Machine-learning estimates, not calculations

- Fm-3m Al (111)/Fm-3m Rb2O (111) junction: ML-r2SCAN+rVV10 (remark: this method failed a lab check: work of separation) ideal work of separation (W_sep) 0.42 J/m²
- Pnnm PtGe2(010) on Fm-3m Yb(110): ML-r2SCAN+rVV10 ideal work of separation (W_sep) 2.34 J/m²
- P63/mmc Ta2GaC (0001)/Pmmn Cu3Al (021) junction: ML-r2SCAN+rVV10 ideal work of separation (W_sep) 4.17 J/m²
- Fd-3m MgCu2 (110)/Im-3m W (110) junction: ML-r2SCAN+rVV10 ideal work of separation (W_sep) 3.82 J/m²
- Ibam Ti6Ge5 (010)/I41/a CaWO4 (001) junction: ML-r2SCAN+rVV10 (remark: this method failed a lab check: work of separation) ideal work of separation (W_sep) 1.17 J/m²
- I4/mmm Sr3Ti2O7 (001)/Fd-3m Si (100) junction: ML-r2SCAN+rVV10 ideal work of separation (W_sep) 2.15 J/m²
- P42/mnm IrO2(100) on R-3c Ba3W2O9(01-12): ML-r2SCAN+rVV10 (remark: this method failed a lab check: work of separation) ideal work of separation (W_sep) 0.94 J/m²
- Pm-3m NiAl(110) on P-3m1 CaMg2As2(10-11): ML-r2SCAN+rVV10 (remark: this method failed a lab check: work of separation) ideal work of separation (W_sep) 1.02 J/m²